Estimated by a model fitted to DFT

Formula	Theory	Remark	Work of separation [J/m²]
P6_3/mmc BN(0001)/I-42d AgInSe2(103) stack	surrogate r2SCAN+rVV10	-	0.22
I4/m Nb4N5(100)/Pnma Pt2Ge3(100) stack	surrogate r2SCAN+rVV10	-	1.99
Pnma SrZnO2(001)/R-3m CuAlO2(11-20) stack	surrogate r2SCAN+rVV10	-	1.5
Fm-3m HfC(100)/Pnma SrCaSn(100) stack	surrogate r2SCAN+rVV10	this method failed a lab check: work of separation	0.91
P-31m Ta2N(10-10)/Cmcm ScGe2(010) stack	surrogate r2SCAN+rVV10	-	3.23
Pm-3n Nb3Au(110) on Pm-3m K3AuO(110)	surrogate r2SCAN+rVV10	this method failed a lab check: work of separation	2.3
Ama2 Sr2SnS4(010) on Pnma Sr3SiO(100)	surrogate r2SCAN+rVV10	-	1.55
Pm-3m NbO(100)/P6_3/mmc PtSn(10-10) stack	surrogate r2SCAN+rVV10	-	2.18
Fm-3m Ag(100)/Fddd Ag2SeO4(011) stack	surrogate r2SCAN+rVV10	this method failed a lab check: work of separation	1.22
Pnma Sn2S3(101)/R-3m Ca2PI(0001) stack	surrogate r2SCAN+rVV10	-	0.18
Fddd InOF(101)/F-43m GaSb(110) stack	surrogate r2SCAN+rVV10	-	0.72
Cmcm CrB(021)/Fm-3m Cu(100) stack	surrogate r2SCAN+rVV10	-	4.07
Fm-3m Rh(100)/P4/nmm AgLaOS(001) stack	surrogate r2SCAN+rVV10	this method failed a lab check: work of separation	1.95
P6_3/mmc Lu(0001)/I-42d AgAlTe2(110) stack	surrogate r2SCAN+rVV10	this method failed a lab check: work of separation	1.96
P2/c GdTaO4(001)/F-43m ZnS(100) stack	surrogate r2SCAN+rVV10	-	1.31
P4/mmm NbRu(101)/R-3m PdCoO2(01-12) stack	surrogate r2SCAN+rVV10	-	3.55
P-4m2 Ga2AsP(100) [zincblende (110)]/Fm-3m Mg2Si(110) stack	surrogate r2SCAN+rVV10	-	1.18
Fd-3m HfMo2(110)/I4/m Nb5Te4(110) stack	surrogate r2SCAN+rVV10	-	2.41
Pm-3m RuAl(100)/I-42m Cu2ZnSiTe4(001) stack	surrogate r2SCAN+rVV10	this method failed a lab check: work of separation	2.97
Fm-3m Li2O(111)/R-3m NaLuS2(10-14) stack	surrogate r2SCAN+rVV10	-	0.61
Sn(100) on Mo2C(101) (ζ-Fe2N structure)	surrogate r2SCAN+rVV10	this method has passed no lab check, and failed one on pairs that react	2.5
P6_3/mmc Sr(0001)/R-3m As(0001) stack	surrogate r2SCAN+rVV10	-	1.04
Pnnm Ti2Se(100)/Fm-3m Pt(100) stack	surrogate r2SCAN+rVV10	-	4.91
Pm-3m NbIr3(111)/P4/mmm FePt(001) stack	surrogate r2SCAN+rVV10	-	5
interface between Co(0001) and Al2SiO5(101)	surrogate r2SCAN+rVV10	this method failed a lab check: a work of adhesion's change between two substrates	0.98
P42/mnm FeF2(101) on P42/mnm MgF2(101)	surrogate r2SCAN+rVV10	-	1.77
Pbam Ru5Si3(100) on I4/mmm SnF4(001)	surrogate r2SCAN+rVV10	this method failed a lab check: work of separation	0.97
Pnma LaInO3(001)/R-3m RbLuS2(10-14) stack	surrogate r2SCAN+rVV10	-	0.76
P-6m2 WC(11-20) on R-3 ZnPdF6(0001)	surrogate r2SCAN+rVV10	this method failed a lab check: work of separation	4.79
P6_3/mmc CuS(0001)/R-3c AlF3(0001) stack	surrogate r2SCAN+rVV10	this method failed a lab check: work of separation	0.57
Fm-3m Yb(100) on P-43n Ag3PO4(100)	surrogate r2SCAN+rVV10	this method failed a lab check: work of separation	3.14
Fd-3m YRh2(110)/Pm-3m Cu3Au(110) stack	surrogate r2SCAN+rVV10	-	3.86